These calculated values have been blurred a little, so none is exact

compound & case & theory & binding energy (attraction positive) for P_N(0) + Si_Ga(+1) → P_N–Si_Ga(+1) [eV] \\
\hline
wurtzite GaN & P_N-Si_Ga complex & approximate HSE06 & -0.16 \\